{"formula": "Ag2BiAlS4", "sg": "Pmn21", "xc": "ML-r2SCAN+rVV10 shifted to the HSE06 gap", "direct-transition absorption onset at α = 10 × 10⁴ cm⁻¹ [eV]": 2.73}
{"formula": "Mg4Sc7NbCo2", "sg": "Fm-3m", "xc": "ML-r2SCAN", "optical reflectivity R at 650 nm [%]": 55.7}
{"formula": "Ca2IrAl7Ge4", "sg": "P4/mmm", "xc": "ML-r2SCAN", "N(E_F) [per eV per atom]": 0.189}
{"formula": "BaCoOSe", "sg": "Cmcm", "case": "at 300 K", "xc": "ML-r2SCAN", "lattice thermal conductivity along the c axis [W/(m K)]": 3.31}
{"formula": "Na2Ca(O2)2", "sg": "I-42d", "xc": "ML-r2SCAN", "magnetic moment [μ_B/atom]": 0.000}
{"formula": "C10H12Se4O2SZn", "sg": "P-1", "xc": "ML-r2SCAN+rVV10 shifted to the HSE06 gap", "589 nm refractive index": 2.13}
{"formula": "ReSbO5", "sg": "P212121", "xc": "ML-r2SCAN", "maximum phonon frequency [cm^-1]": 1027}
{"formula": "Fe3As", "sg": "Pm-3m", "case": "neutral Fe vacancy, Fe-rich", "xc": "ML-r2SCAN", "unrelaxed defect formation energy [eV]": 0.94}
{"formula": "Sr3Au4Sn2", "sg": "C2/m", "xc": "ML-r2SCAN", "44 component of the elastic stiffness tensor in Voigt notation [GPa]": 25.2}
{"formula": "lithium zinc thiophosphate", "sg": "I-4", "case": "calculated at 300 K", "xc": "ML-r2SCAN", "median lifetime of heat-carrying phonons [ps]": 23.1}
{"formula": "RbAlTeO", "sg": "Cc", "xc": "ML-r2SCAN+rVV10", "estimated direct band gap [eV]": 3.35}
{"formula": "AlRu4Ga3", "sg": "P4/mmm", "xc": "ML-r2SCAN", "13 component of the elastic stiffness tensor in Voigt notation [GPa]": 162}
{"formula": "FrHBr2", "sg": "Immm", "xc": "ML-r2SCAN+rVV10", "bandgap calculated with spin–orbit coupling (SOC) [eV]": 4.64}
{"formula": "SrCdAl2Si", "sg": "Imm2", "xc": "ML-r2SCAN", "absorptive part of the interband relative permittivity at 2 eV": 22.0}
{"formula": "Ge2OS2", "sg": "Cc", "case": "at 300 K", "xc": "ML-r2SCAN+rVV10", "κ_lat (grain size 100 nm) [W/(m K)]": 1.86}
{"formula": "Si4Se", "sg": "Immm", "xc": "ML-HSE06", "magnetic moment [μ_B/atom]": 0.000}